ML estimates for known or invented materials (not calculations):

[ML-r²SCAN+rVV10 with HSE06 band edges] W(111) (Im-3m)/tetragonal AlGaAs2(112) [zincblende (110)] interface (remark: this method failed a lab check): electron barrier = 0.8 eV
[ML-r²SCAN+rVV10] C14H10Li2O6 [#14]: mean electron mass = 5 m_e
[ML-r2SCAN] amorphous Ni80B7P13 (remark: a learned potential made the glass): formation energy = -0.2 eV/atom
[ML-r²SCAN+rVV10] LiTaSe2 [Ama2]: mean electron mass = 0.5 m_e
[ML-r²SCAN+rVV10] cubic Fe(110)/cubic LaPb3(110) stack (remark: this method failed a lab check): work of separation = 2.3 J/m²
[ML-r2SCAN] fcc Ga, dilute-limit Sm incorporation: heat of solution from its element = -1.1 eV
[ML-r²SCAN with hybrid band edges] amorphous AlTaO4 on InAs (remark: a learned potential made the glass; this method failed a lab check): electron barrier = 3.1 eV
[ML-r2SCAN] Sn [#141], dilute-limit La incorporation: heat of solution from its element = -1.6 eV